Output of a DFT surrogate for known or invented materials (not calculations)

Ni-Pd-Pt compound Ni$_{4}$Pd$_{2}$Pt$_{3}$ (No. 12) by ML-r²SCAN -> ΔH$_{f}$ -0.1 eV/atom
a-Sc$_{22.8}$Al$_{17.2}$O$_{60}$ by ML-r2SCAN with HSE06's shift (remark: a learned potential made the glass; this method failed a lab check) -> estimated optical gap E$_{opt}$ from Tauc extrapolation 5.7 eV
MnSb2 (P212121), temperature: 300 by ML-r2SCAN+rVV10 -> mean κ$_{lat}$ at 300 K with no phonon–isotope scattering (r2SCAN phonon BTE) 2.8 W/m-K
Ca$_{2}$CuSn$_{3}$H$_{2}$Pd$_{5}$ (No. 71) by ML-r²SCAN -> ΔH$_{f}$ -0.5 eV/atom
calcium copper arsenide (CaCuAs) (No. 129) by ML-r²SCAN -> effective mass (holes) 0.26 m_0
Ir2Si on GaAs(110) by ML-r²SCAN -> interfacial energy per unit area (γ$_{int}$) 0.9 J m⁻²
Cs$_{4}$Tl$_{2}$Cd$_{3}$Ge$_{3}$Se$_{12}$ (No. 1) by ML-HSE06 -> estimated energy band gap 2.7 eV
Ca$_{2}$CoSbO$_{6}$ (No. 14) by ML-r2SCAN+U (remark: without LO-TO splitting) -> highest phonon wavenumber at q = 0 (without LO–TO splitting) 730 cm-1
SrSnO$_{3}$(001) (orthorhombic perovskite type)–Pt$_{3}$Sn(111) interface by ML-r2SCAN+rVV10 with HSE06 band edges -> Φ$_{Bn}$ 0.9 eV
yttrium zirconium chloride (Y$_{2}$Zr$_{2}$Cl$_{3}$) (No. 12) by ML-r²SCAN -> shear modulus 25 GPa
rubidium sodium silver fluoride (Rb$_{3}$Na$_{2}$AgF$_{9}$) (No. 164) by ML-HSE06 -> estimated energy band gap 0.1 eV
amorphous germanium-arsenic-tellurium-selenium (8 at.% Ge, 48 at.% As, 21 at.% Te and 23 at.% Se) by ML-r²SCAN (remark: a learned potential made the glass) -> static dielectric constant ε$_{0}$ 15
Mg3N (Pmma) by ML-r²SCAN -> ΔH$_{f}$ -0.5 eV/atom
C$_{5}$H$_{6}$N$_{4}$ (No. 2), (010) face by ML-r2SCAN+rVV10 -> γ$_{surf}$ 0.2 J m⁻²
crystalline Ti$_{3}$WC$_{4}$ on an amorphous SiO$_{2}$ substrate by ML-r²SCAN (remark: a learned potential made the glass; this method failed a lab check) -> gate electrode EWF 4.1 eV
PtNb2Re (Fm-3m), (331) surface by ML-r²SCAN -> γ$_{surf}$ 2.3 J m⁻²